ML estimates (not first-principles results):

* orthorhombic Al2SiO5 (space group Pnma), F substituting for O, at the allowed chemical potentials that minimize its formation energy: ML-r²SCAN with HSE06 band edges (remark: further charges may be stable) formation energy (E_F = E_g/2) 0.34 eV
* Eu2Ti4In4Te2O23 (space group Ccce), interstitial Ti, in the growth that favours it most: ML-r²SCAN with HSE06 band edges (remark: further charges may be stable) formation energy (E_F = E_g/2) 2.09 eV
* tetragonal Cd2SnSiP4 (space group I-4), Ga substituting for Si: an ML model of the study of a defect (r²SCAN, against HSE06's band edges) (remark: further charges may be stable) ΔH_f of the defect at E_F = E_VBM + E_g/2 in its most favorable growth limit 0.19 eV
* orthorhombic MgGeO3 (magnesium metagermanate) (space group Cmcm), Si interstitial: an ML model of the study of a defect (r²SCAN, against HSE06's band edges) (remark: further charges may be stable) ΔH_f of the defect at E_F = E_VBM + E_g/2 in its most favorable growth limit 4.11 eV